According to ML-r²SCAN+rVV10 with HSE06 band edges, Pb(001)/Li2CO3(001) has an electron barrier of 3.48 eV. At the ML-r²SCAN+D3 level, amorphous Ge35Si17Se31S17 (remark: a learned potential made the glass) shows a predicted gap without tail states of 1.57 eV. According to an ML model of a dielectric-dependent hybrid+SOC, the β-Ga2O3–β-(AlxGa1−x)2O3 (x = 0.125) heterointerface on a (010) β-In0.25Ga1.75O3 substrate (remark: this method failed a lab check) has a hole barrier from the first layer into the second of -0.03 eV. At the ML-r²SCAN, quasi-harmonic to first order level, orthorhombic TaCo9Al2 in #44 shows a mean linear thermal expansion at 300 K by r2SCAN of 10.8 10⁻⁶/K.